formula, space group, system, functional, remark, result
Zn2Y3Sr4N7 (10-1), "P2_1, no. 4", -, an ML model of the study of adsorption in HSE06+D4 (starting from r2SCAN+rVV10's structures), -, S adsorption energy (HSE06+D4) -2.14 eV
junction between AlAs1−xPx (x = 0.75) and AlxGa1−xP (x = 0.5) grown on InP(001), -, -, ML-HSE06 with spin–orbit coupling, this method failed a lab check, VBM of AlAs0.25P0.75 relative to Al0.5Ga0.5P -0.21 eV
Sr10SbPd2PtN2, "P4/mmm, no. 123", -, ML-r2SCAN+rVV10, -, estimated energy gap 0.00 eV
melt-quenched amorphous K38.6Ge9.1Ga5.9O46.4, -, -, ML-r2SCAN with HSE06's shift, a learned potential made the glass; this method failed a lab check, estimated Tauc optical gap 3.63 eV
junction between SrSnO3 and NaSbO3 grown on SrTiO3(001), -, -, an ML model of a dielectric-dependent hybrid with spin–orbit coupling, this method failed a lab check, CBM of NaSbO3 relative to SrSnO3 -1.59 eV
melt-quenched amorphous Al24.3Ge13.1O62.6, -, -, ML-r²SCAN, a learned potential made the glass, εs 8.8
I-4 ZnGa2Se4(100) on I4/mmm SrO2(001), -, -, ML-r2SCAN+rVV10, this method failed a lab check, work of interfacial separation 0.22 J m⁻²
Zr2Zn, I4/mcm, (110) surface, ML-r²SCAN, -, WF 3.53 eV
Be2Cu, "I4/mmm, no. 139", -, ML-r²SCAN, -, estimated energy gap 0.00 eV
Zn3SrO4, "P-1, no. 2", -, ML-r2SCAN+U, -, formation energy -1.98 eV/atom
KCu4AsS4, P21, "In on S's site, in the growth that favours it most", ML-r2SCAN with HSE06 band edges, further charges may be stable, defect formation energy E^f for a mid-gap Fermi level 2.73 eV
BaGeTe2O7, I41/acd, -, ML-r²SCAN, without LO-TO splitting, top zone-centre optical mode 824 cm^-1
P42/mnm FeF2(101) on P3221 SiO2(10-10), -, -, ML-r2SCAN+rVV10 with HSE06 band edges, -, VBM of FeF2 relative to SiO2 3.45 eV
SrAl2O7B2, "R-3c, no. 167", "Sr diffusing interstitially, ion charge: 2, path: the easiest", ML-HSE06 on a learned potential's paths, -, barrier height for migration 1.21 eV
MnSeS, "P2_1, no. 4", -, ML-HSE, -, estimated energy gap 0.51 eV
ZrGeBr6, R3, (2-1-19) surface, ML-r²SCAN, -, surface energy γ 0.08 J m⁻²
RuSi, "P2_13, no. 198", "substitutional Sb on the Si site, in the growth limit that most favours this defect", ML-r2SCAN with HSE06 band edges, further charges may be stable, defect formation energy E^f for a mid-gap Fermi level 1.49 eV
amorphous Si67Dy29Ti4 oxynitride with 28% N, -, -, an ML model of a learned potential, -, volumetric mass density 3.89 g/cm³
YSr5SeF10, "P2/c, no. 13", -, ML-r2SCAN0, -, high-frequency dielectric constant 2.83
Rb3CeP2O8, "P-3m1, no. 164", -, ML-r2SCAN+U, -, modulus of rigidity 27.1 GPa
Zn2Cu2Sc3, "Immm, no. 71", -, ML-r²SCAN, -, modulus of rigidity 39.6 GPa
Al4Te2Pd2Rh, Cm, -, ML-r²SCAN, -, formation energy -0.66 eV/atom
melt-quenched amorphous GeAsTe (atomic ratio Ge:As:Te = 20:12:68), -, -, an ML model of a learned potential, -, volumetric mass density 5.30 g/cm³
amorphous Nb25H42Si33 at 2.266 g/cm³, -, -, ML-r2SCAN+rVV10, a learned potential made the glass, Young's modulus of elasticity 133 GPa
Pnma InSbS3(001)/F-43m CdSe(110) stack, -, -, ML-r2SCAN+rVV10, this method failed a lab check, work of interfacial separation 0.25 J m⁻²
ZnSiSb2, I-42d, (110) surface, ML-r2SCAN+rVV10, -, IP 4.86 eV
CaSb2O6, "P-31m, no. 162", -, ML-r²SCAN, -, "isotope-pure κph at T = 300 K, averaged over directions (BTE, r2SCAN) 13.2 W m-1 K-1"
Fe2BaS4, "I4/m, no. 87", -, ML-HSE, -, high-frequency dielectric constant 6.29
AlBeZnAgTe4, "Pc, no. 7", -, ML-r2SCAN+rVV10, -, estimated energy gap 2.09 eV
"Fm-3m SrTe(100) on P63mc GaN(11-20), fit 2", -, -, ML-r2SCAN+rVV10 with HSE06 band edges, -, VBM of SrTe relative to GaN 1.24 eV
amorphous Sc54Fe28Nb18 oxide, -, -, ML-r2SCAN+rVV10, a learned potential made the glass, Young's modulus of elasticity 117 GPa
"P4/mmm Ba2Nb5O9(001) on C2/m SrBi2O4(100), fit 2", -, -, ML-r2SCAN+rVV10 with HSE06 band edges, this method failed a lab check, Schottky barrier height for electrons 0.36 eV